Within ML-r2SCAN meta-GGA, amorphous Sn58Al37Sb5 oxide (remark: a learned potential made the glass) is found to have a static dielectric constant ε0 of 12.7.
amorphous Al30Sb25Sc24Ta21 oxide was studied in ML-r2SCAN meta-GGA (remark: a learned potential made the glass), where its static dielectric constant ε0 equals 14.3.
amorphous Ti14Ge14Se72 was studied in ML-r2SCAN meta-GGA (remark: a learned potential made the glass), where its static dielectric constant ε0 equals 10.4.
amorphous Hf59Si20La11Zr10 oxide was studied in ML-r2SCAN meta-GGA (remark: a learned potential made the glass), where its static dielectric constant ε0 equals 16.4.
glassy Ge37Te28Se19Si16 was studied in ML-r2SCAN meta-GGA (remark: a learned potential made the glass), where its static dielectric constant ε0 equals 17.9.
Within ML-r2SCAN meta-GGA, glassy HfO2-TiO2 (molar ratio 69:31) (remark: a learned potential made the glass) is found to have a static dielectric constant ε0 of 21.8.
glassy SnO2–ZnO–Ga2O3 (48.1 mol% SnO2, 42.6 mol% ZnO, 9.3 mol% Ga2O3) was studied in ML-r2SCAN meta-GGA (remark: a learned potential made the glass), where its static dielectric constant ε0 equals 14.1.
Within ML-r2SCAN meta-GGA, glassy Ag49Se47S4 (remark: a learned potential made the glass) is found to have a static dielectric constant ε0 of 20.7.